Learned estimates of DFT results for possibly hypothetical materials:

Formula & Space group & Case & Theory & Remark & ΔE$_{f}$(q = 0) with the Fermi energy at the VBM [eV] \\
\hline
LaAs$_{2}$ & P2$_{1}$/c & O substitutional on As (O$_{As}$), at the chemical potential limit most favorable to the defect & ML-r2SCAN+rVV10 with HSE06 band edges & further charges may be stable & 1.90 \\
Mg$_{2}$GeS$_{3}$ & P$\bar{3}$m1 & Ge vacancy (V$_{Ge}$), at the chemical potential limit most favorable to the defect & ML-r2SCAN+rVV10 with HSE06 band edges & further charges may be stable & 0.85 \\
Ca$_{2}$V$_{2}$O$_{7}$ & C2/m & Ni substitutional on vanadium (Ni$_{V}$), at the chemical potential limit most favorable to the defect & ML-r2SCAN with HSE06 band edges & further charges may be stable & 3.98 \\
Bi$_{2}$OS$_{2}$ & P4/nmm & Pb substitutional on Bi (Pb$_{Bi}$), at the chemical potential limit most favorable to the defect & ML-r2SCAN+rVV10 with HSE06 band edges & further charges may be stable & 0.99 \\
B$_{7}$AlAs$_{8}$ & F$\bar{4}$3m & In substitutional on B (In$_{B}$), at the chemical potential limit most favorable to the defect & ML-r2SCAN with HSE06 band edges & further charges may be stable & 2.11 \\
RhSbAs & P2$_{1}$/c & N substitutional on As (N$_{As}$), at the chemical potential limit most favorable to the defect & ML-r2SCAN with HSE06 band edges & further charges may be stable & 3.53 \\
Cd2GeSiAs4 & I-4 & Ge vacancy, in the growth that favours it most & ML-r2SCAN+rVV10 with HSE06 band edges & further charges may be stable & 1.74 \\
PbSe & Fm$\bar{3}$m & As substitutional on Se (As$_{Se}$), at the chemical potential limit most favorable to the defect & ML-r2SCAN+rVV10 with HSE06 band edges & further charges may be stable & 0.52 \\
ordered Hg$_{0.75}$Zn$_{0.25}$S & P$\bar{4}$3m & Fe substitutional on Zn (Fe$_{Zn}$), at the chemical potential limit most favorable to the defect & ML-r2SCAN+rVV10 with HSE06 band edges & further charges may be stable & 0.16 \\
ScTaO$_{4}$ & P2/c & N substitutional on O (N$_{O}$), at the chemical potential limit most favorable to the defect & ML-r2SCAN with HSE06 band edges & further charges may be stable & 2.45 \\
Y$_{2}$S$_{3}$ & C2/m & P substitutional on S (P$_{S}$), at the chemical potential limit most favorable to the defect & ML-r2SCAN with HSE06 band edges & further charges may be stable & 1.76 \\
AgHg2AlS4 & I-42m & Mg on Al's site, in the growth that favours it most & ML-r2SCAN with HSE06 band edges & further charges may be stable & 1.26 \\
Ca3(AsO4)2 & R-3m & La on Ca's site, in the growth that favours it most & ML-r2SCAN with HSE06 band edges & further charges may be stable & 2.26 \\
HgCdTe2 & P-4m2 & Eu on Cd's site, in the growth that favours it most & ML-r2SCAN+rVV10 with HSE06 band edges & further charges may be stable & 1.11 \\
Ca3ZrSn2O9 & P21/c & O vacancy, in the growth that favours it most & ML-r2SCAN with HSE06 band edges & further charges may be stable & 2.19 \\
CuCoTi$_{2}$O$_{8}$ & C2/c & Pt substitutional on Co (Pt$_{Co}$), at the chemical potential limit most favorable to the defect & ML-r2SCAN with HSE06 band edges & further charges may be stable & 0.74 \\
AgInTeSe & Cc & Sn substitutional on In (Sn$_{In}$), at the chemical potential limit most favorable to the defect & ML-r2SCAN+rVV10 with HSE06 band edges & further charges may be stable & 0.78 \\
BaAuAgSe3 & Cmcm & Ba on Ag's site, in the growth that favours it most & ML-r2SCAN+rVV10 with HSE06 band edges & further charges may be stable & 2.42 \\
Ga$_{27}$As$_{26}$N & P1 & Zn substitutional on Ga (Zn$_{Ga}$), at the chemical potential limit most favorable to the defect & ML-r2SCAN with HSE06 band edges & further charges may be stable & 0.55 \\
Si3Sn7O20 & Pnnm & Sn vacancy, in the growth that favours it most & ML-r2SCAN with HSE06 band edges & further charges may be stable & 8.10 \\
Bi$_{3}$SbO$_{7}$ & P$\bar{1}$ & Sn substitutional on Bi (Sn$_{Bi}$), at the chemical potential limit most favorable to the defect & ML-r2SCAN with HSE06 band edges & further charges may be stable & 2.00 \\
Ca3BeTe4 & I-42m & Te on Ca's site, in the growth that favours it most & ML-r2SCAN+rVV10 with HSE06 band edges & further charges may be stable & 1.17 \\
GeAuP & Pnma & As substitutional on P (As$_{P}$), at the chemical potential limit most favorable to the defect & ML-r2SCAN with HSE06 band edges & further charges may be stable & 0.07 \\
In2AlN3 & Imm2 & Al on In's site, in the growth that favours it most & ML-r2SCAN with HSE06 band edges & further charges may be stable & 0.02 \\
ordered GaSb$_{0.75}$As$_{0.25}$ & I$\bar{4}$2m & Sb on the Ga site (Sb$_{Ga}$), at the chemical potential limit most favorable to the defect & ML-r2SCAN+rVV10 with HSE06 band edges & further charges may be stable & 1.79 \\
GeSe2 & P21/c & Sb on Ge's site, in the growth that favours it most & ML-r2SCAN+rVV10 with HSE06 band edges & further charges may be stable & 0.94 \\
In$_{2}$SnO$_{5}$ & Cmcm & Mg substitutional on In (Mg$_{In}$), at the chemical potential limit most favorable to the defect & ML-r2SCAN with HSE06 band edges & further charges may be stable & 1.69 \\
ordered Sr$_{0.5}$Ca$_{0.5}$Se & P4/nmm & H interstitial (H$_{i}$), at the chemical potential limit most favorable to the defect & ML-r2SCAN+rVV10 with HSE06 band edges & further charges may be stable & 2.61 \\
SrLaBaTaO$_{6}$ & Pc & Sr vacancy (V$_{Sr}$), at the chemical potential limit most favorable to the defect & ML-r2SCAN with HSE06 band edges & further charges may be stable & 3.46 \\
Zn4V2O9 & P21 & Cl on O's site, in the growth that favours it most & ML-r2SCAN with HSE06 band edges & further charges may be stable & 1.53 \\
Lu2Si2O7 & C2/m & N on O's site, in the growth that favours it most & ML-r2SCAN with HSE06 band edges & further charges may be stable & 2.19 \\
HfW2O8 & P213 & Sc on Hf's site, in the growth that favours it most & ML-r2SCAN with HSE06 band edges & further charges may be stable & 2.04 \\